# Properties predicted by machine learning for possibly hypothetical materials (not first-principles results)

ML-r2SCAN+rVV10 gives a LiCoO2(10-14) [R-3m]/MgMoN2(10-10) [P63/mmc] junction, fit 2 an interface dipole barrier of -0.01 eV. ML-DFT (r2SCAN) predicts that CoCuGe2 [P21] has a hyperbolic spectral bandwidth Δ(ħω) of 0.000 eV. ML-DFT (r2SCAN) gives Sr2Zn5Si3 [P4mm] an imaginary part of the interband dielectric function at 2 eV of 18.7. ML-hybrid DFT (HSE06) gives CaZn2AsP [P3m1] a reflectance R (hν < E_g) of 0.265. ML-r2SCAN shifted to the HSE06 gap gives Ca3GaP3 [Pnma] a static electronic birefringence of 0.064. ML-DFT (r2SCAN) predicts that La6Ni2Sn12Ir3Pd11 [P-4m2] has a real relative permittivity (n² − k²) at 633 nm of -3.2. ML-DFT (r2SCAN) gives Mg2ScTeO6 [Fm-3m] a R(633 nm) of 10.2 %. ML-r2SCAN+rVV10 gives RbK2Au3As2 [Pmn21] a predicted direct gap E_g,dir with spin-orbit coupling included of 0.97 eV. ML-r2SCAN and r2SCAN+rVV10 gives Ba3Sn9BiB3Te18 [P-1] a refractive index of 3.69. ML-DFT (r2SCAN) gives Th2ZrIr3 [P4/mmm] a single-crystal elastic constant C12 of 129 GPa. ML-DFT (r2SCAN) predicts that MnV4CrCuRh5Au [P4mm] has a bulk modulus −V(∂P/∂V) of 183 GPa. ML-DFT (r2SCAN) predicts that BaTa2Nb2O11 [P-1] has a lattice contribution to the permittivity ε_latt of 41.4. ML-DFT (r2SCAN) predicts that NaCuNi8Hg7Au4 [P4mm] has a maximum ρλ over the transport axes of 22.4 ×10⁻¹⁶ Ω m². ML-r2SCAN+rVV10 gives CrPS4 [P-1] a saturation magnetisation μ_0M_s of 0.006 T. ML-DFT (r2SCAN) gives CoPt2Zn4 [Cmmm] an imaginary part of the interband dielectric function at 1.5 eV of 26.6. ML-DFT (r2SCAN) gives Hf3BCN [Pmmn] a vibrational free energy at 1000 K of -234 meV per atom. ML-DFT (r2SCAN) predicts that Cs2AsOF5 [R3m] has a basal-plane hole effective mass of 20.4 mₑ. ML-DFT (r2SCAN) predicts that La2Rh17 [P6/mmm] has an average volume per atom of 16.1 Å³/atom. ML-r2SCAN+rVV10 predicts that HgK4I2Br2 [C2/m] has an energy separation between the two lowest conduction bands of 0.66 eV. ML-DFT (r2SCAN) predicts that Nb3Re [Pm-3n] has a CIELAB lightness of 83.9. ML-DFT (r2SCAN) predicts that La5Ag4In [P4/mmm] has a Poisson coefficient of 0.346. ML-DFT (r2SCAN) gives K2CaThF8 [I-4m2] a basal-plane hole effective mass of 6.4 mₑ. ML-DFT (r2SCAN) predicts that Cu2InAlTe2Mg2 [C2] has an electronic polarisability of 32.6 Å³ per formula unit. ML-DFT (r2SCAN) predicts that LaYPt2 [P4/mmm] has a single-crystal elastic constant C33 of 155 GPa.